Surrogate-model predictions

* 2H-WSe2 [P63/mmc], Ba_W substitutional defect directly beside the P_Se substitutional defect: ML-estimated HSE06 (remark: shallow levels aren't counted) 0/-1 level below the conduction band minimum 0.96 eV
* ceria (CeO2), complex of substitutional Sn on the Ce sublattice and a vacant O site: ML-HSE06 (remark: shallow levels aren't counted) ε(+2/0) measured down from the conduction band edge 0.84 eV
* α-quartz SiO2 [P3221], substitutional Mg on the Si site and Y at a site normally held by Si side by side: estimated HSE06 (remark: shallow levels aren't counted) 0/-1 thermodynamic level below the CBM 5.18 eV
* bixbyite Sc2O3, Si on the O site next to Y at a Sc site: ML-estimated HSE06 (remark: shallow levels aren't counted) transition level below conduction band (+2/0) 2.65 eV
* molybdenite (MoS2) [P63/mmc], Cu interstitial adjacent to the Se_S substitutional defect: ML-estimated HSE06 (remark: shallow levels aren't counted) transition level below conduction band (0/-1) 0.06 eV
* diamond cubic Si [Fd-3m], Pd occupying one Si site immediately neighbouring the F_Si substitutional defect: ML-HSE06 (remark: shallow levels aren't counted) transition level below conduction band (0/-1) 0.43 eV
* monoclinic ZrO2, Cl_i-N_i pair: surrogate HSE06 (remark: shallow levels aren't counted) 0/-1 level below the conduction band minimum 2.2 eV
* cubic Y2O3 [Ia-3], iodine on the oxygen site next to an oxygen interstitial: ML-HSE06 (remark: shallow levels aren't counted) CBM-referenced depth of ε(+3/+1) 4.95 eV